Estimates for ideal, clean interfaces

1. Li(110)/ζ-Fe2N-structured V2C(111): surrogate r2SCAN+rVV10 (remark: this method has passed no lab check, and failed one on pairs that react) W_sep 2.16 J/m²
2. hexagonal MoS2(0001)/cubic BAs(110) interface: surrogate r2SCAN+rVV10 W_sep 0.35 J/m²
3. P-6m2 MoP(10-10) on P63/mmc Ti(0001): surrogate r2SCAN+rVV10 W_sep 4.82 J/m²
4. cubic SrMg(111)/cubic PtAl(100) interface: surrogate r2SCAN+rVV10 W_sep 2.23 J/m²
5. Pnma Sr2Sn(001) on Fd-3m Ge(100): surrogate r2SCAN+rVV10 W_sep 1.71 J/m²
6. Fm-3m Cs2SnCl6(111) on P21/m V2O5(001): surrogate r2SCAN+rVV10 W_sep 0.22 J/m²
7. monoclinic TaSb2(001)/orthorhombic Sr3SiO(100) interface: surrogate r2SCAN+rVV10 (remark: this method failed a lab check: work of separation) W_sep 1.59 J/m²
8. cubic Rb2O(110)/orthorhombic Li2PdO2(001) interface: surrogate r2SCAN+rVV10 W_sep 0.88 J/m²
9. tetragonal V5Si3(101)/cubic YPt2(111) interface: surrogate r2SCAN+rVV10 W_sep 3.98 J/m²
10. Ca(001)/C-terminated antiperovskite-structured Ti3AlC(001): surrogate r2SCAN+rVV10 (remark: this method has passed no lab check, and failed one on pairs that react) W_sep 1.56 J/m²
11. Pm-3m Mg3NF3(100) on I41/amd Mg2NF(001): surrogate r2SCAN+rVV10 W_sep 2.02 J/m²
12. tetragonal In2S3(001)/rhombohedral PrAlO3(01-12) interface: surrogate r2SCAN+rVV10 W_sep 1.14 J/m²
13. tetragonal CoSn2(100)/orthorhombic RuAs2(001) interface: surrogate r2SCAN+rVV10 (remark: this method failed a lab check: work of separation) W_sep 1.99 J/m²
14. cubic K(100)/tetragonal Ta2Se(001) interface: surrogate r2SCAN+rVV10 W_sep 0.63 J/m²
15. rhombohedral NiS(02-21)/tetragonal SnF4(001) interface: surrogate r2SCAN+rVV10 (remark: this method failed a lab check: work of separation) W_sep 0.24 J/m²
16. P42/mnm MnO2(100) on F-43m SiC(100): surrogate r2SCAN+rVV10 W_sep 4.21 J/m²